Estimates, from a fitted model

For each compound: ML-estimated volume per atom [Å³]; ML-estimated heat of formation [eV/atom]
Er6GeBr10: 30.3 -1.87
Ir2O2Se3Sr2 (C2/m): 19.24 -1.44
B5Cu4H14NO11: 9.46 -1.20
As0.9P0.1: 22.2 0.00
NaLa2Ag3O5: 17.24 -2.00
Cs4Nb6O17: 16.59 -2.76
F5Ga3Li2Si3Sr3: 17.45 -2.03
Na2Cr2BeO8: 13.54 -2.04